Properties predicted by machine learning for materials that may not exist (not simulated directly):

Ti2ZrPb3O12 in #13; ML-r2SCAN+rVV10; bulk modulus: 159 GPa
LiSbO3 in #148; ML-r²SCAN; static permittivity: 10.2
ScCu2Ga deposited on Ga2AsP(110); ML-r²SCAN; interface energy: 0.20 J/m²
Ga2Ag2Y5 in #64; ML-r²SCAN; shear modulus: 22.8 GPa
TaC on amorphous Al2O3; ML-r²SCAN (remark: a learned potential made the glass); unrelaxed work of separation: 1.61 J/m²
PTeSe3 in #14; ML-r2SCAN+rVV10 (remark: without LO-TO splitting); top optical phonon: 482 cm⁻¹
Al2Ni2Th in #70, (111)-oriented surface; ML-r²SCAN; work function: 3.52 eV
Y3PdLa2Si4 in #115; ML-r²SCAN; energy of formation: -0.82 eV per atom